ML-HSE06 predicts that LuMo3W2N3 (space group P4/nmm, #129) has an estimated bandgap energy of 0.00 eV.
ML-HSE06 predicts that Na3Li6IrCl12 (space group C2/c, #15) has an estimated bandgap energy of 4.01 eV.
ML-GW (G0W0 from r2SCAN) predicts that RbNaAg4Te2O (space group C2/m) has an estimated bandgap energy of 0.93 eV.
ML-HSE06 gives Pr2Cd3Sb4 (space group I4/mmm, #139) (remark: 4f levels left out) an estimated bandgap energy of 0.00 eV.